Rough figures, taken from calculations and perturbed at random

Crystal  Space group  System  Theory  Remark  Result
ordered Hf0.5Zr0.5O2  Pc, No. 7  gallium dopant on a hafnium site paired with an yttrium dopant on a hafnium site, alloy in an ordered configuration  approximate HSE  -  (-1/-2) thermodynamic transition level above the valence band edge 1.36 eV
h-BN  P63/mmc  vacancy of B next to a vacancy of N  approximate HSE  -  (0/-1) thermodynamic transition level above the valence band edge 2.24 eV
CaF2  Fm-3m  Na on Ca's site next to Y on Ca's site  approximate HSE  the host may rearrange around Na_Ca–Y_Ca(-2)  (0/-2) thermodynamic transition level above the valence band edge 8.94 eV
diamond cubic silicon  Fd-3m, No. 227  substitutional bismuth atom paired with a substitutional antimony atom  approximate HSE  -  (+1/0) thermodynamic transition level above the valence band edge 0.68 eV
zincblende zinc selenide  -  lithium dopant on a zinc site paired with a lithium dopant on a zinc site  approximate HSE  -  (0/-2) thermodynamic transition level above the valence band edge 0.46 eV
4H-silicon carbide  P6_3mc, No. 186  silicon antisite on the carbon site paired with a silicon antisite on the carbon site  approximate HSE  -  (+1/0) thermodynamic transition level above the valence band edge 1.4 eV
alpha-alumina  -  magnesium dopant on an aluminum site paired with a zinc dopant on an aluminum site  approximate HSE  -  (0/-1) thermodynamic transition level above the valence band edge 1.09 eV
α-quartz silica  P3_221, No. 154  carbon dopant on a silicon site paired with a fluorine interstitial  approximate HSE  C_Si–F_i(+1) can rearrange into a lower defect; C_Si–F_i(0) can rearrange into a lower defect; C_Si–F_i can rearrange into a lower defect  (+1/0) thermodynamic transition level above the valence band edge 1.39 eV
zincblende gallium arsenide  F-43m, No. 216  copper dopant on a gallium site paired with an indium dopant on a gallium site  approximate HSE  -  (-1/-2) thermodynamic transition level above the valence band edge 0.64 eV
wurtzite aluminum nitride  -  zirconium dopant on an aluminum site paired with a nitrogen-site vacancy  approximate HSE  Zr_Al–v_N(+4) may not be converged; at or just beyond a band edge in HSE06  (+4/+3) thermodynamic transition level above the valence band edge -0.04 eV
bixbyite In2O3  Ia-3  Mo on In's site next to Si on In's site  approximate HSE  -  (+3/+2) thermodynamic transition level above the valence band edge 1.69 eV
cubic scandium oxide  -  aluminum dopant on a scandium site paired with a scandium-site vacancy  approximate HSE  the host may rearrange around Al_Sc–v_Sc(+2); the host may rearrange around Al_Sc–v_Sc(+1)  (+2/+1) thermodynamic transition level above the valence band edge 0.39 eV
baddeleyite (zirconia)  -  germanium dopant on a zirconium site paired with a silicon dopant on a zirconium site  approximate HSE  -  (+1/0) thermodynamic transition level above the valence band edge 0.76 eV
beta-Ga2O3  C2/m  Ca on Ga's site next to Mg on Ga's site  approximate HSE  -  (-1/-2) thermodynamic transition level above the valence band edge 0.59 eV
A-lanthanum oxide  -  aluminum dopant on a lanthanum site paired with an yttrium dopant on a lanthanum site  approximate HSE  the host may rearrange around Al_La–Y_La(+1)  (+1/0) thermodynamic transition level above the valence band edge 0.23 eV
IGZO (InGaZnO4)  P2/m, No. 10  nitrogen dopant on an oxygen site paired with a zinc-site vacancy, alloy in an ordered configuration  approximate HSE  N_O–v_Zn(-3) can rearrange into a lower defect; N_O–v_Zn can rearrange into a lower defect; at or just beyond a band edge in HSE06  (-2/-3) thermodynamic transition level above the valence band edge 3.18 eV
hafnium oxide (HfO2)  Pca2_1, No. 29  lutetium dopant on a hafnium site  approximate HSE  the host may rearrange around Lu_Hf(+1)  (+1/0) thermodynamic transition level above the valence band edge 0.55 eV
zincblende boron arsenide  -  beryllium dopant on a boron site paired with a carbon dopant on an arsenic site  approximate HSE  Be_B–C_As(0) may not be converged  (0/-1) thermodynamic transition level above the valence band edge 0.2 eV
zinc telluride (ZnTe)  F-43m, No. 216  chlorine dopant on a tellurium site paired with a hydrogen interstitial  approximate HSE  the host may rearrange around Cl_Te–H_i(-2); at or just beyond a band edge in HSE06  (0/-2) thermodynamic transition level above the valence band edge 2.39 eV
anatase TiO2  I41/amd  N on O's site next to N on O's site  approximate HSE  N_O–N_O(+6) may not be converged; a level of N_O–N_O may be missing  (+6/+4) thermodynamic transition level above the valence band edge 1.11 eV
rutile tin dioxide  P4_2/mnm, No. 136  antimony dopant on a tin site paired with an oxygen-site vacancy  approximate HSE  -  (+3/+1) thermodynamic transition level above the valence band edge 1.62 eV
zincblende Si0.5Ge0.5  F-43m, No. 216  germanium-site vacancy paired with an oxygen interstitial, alloy in an ordered configuration  approximate HSE  the host may rearrange around v_Ge–O_i(-1); v_Ge–O_i(-2) can rearrange into a lower defect; the host may rearrange around v_Ge–O_i(-2); v_Ge–O_i can rearrange into a lower defect  (-1/-2) thermodynamic transition level above the valence band edge 1.01 eV
Si2N2O  Cmc21  interstitial H next to interstitial H  approximate HSE  the host may rearrange around H_i–H_i(-2)  (0/-2) thermodynamic transition level above the valence band edge 5.14 eV
alpha-gallium nitride  -  boron dopant on a gallium site paired with an indium dopant on a gallium site  approximate HSE  -  (+1/0) thermodynamic transition level above the valence band edge 0.38 eV
cubic Y2O3  Ia-3  vacancy of Y next to interstitial H  approximate HSE  the host may rearrange around v_Y–H_i(+2); the host may rearrange around v_Y–H_i(+1)  (+2/+1) thermodynamic transition level above the valence band edge 1.02 eV
ZrSiO4  I41/amd  N on O's site next to a vacancy of O  approximate HSE  N_O–v_O(+1) has rearranged away from the named sites  (+1/-1) thermodynamic transition level above the valence band edge 4.38 eV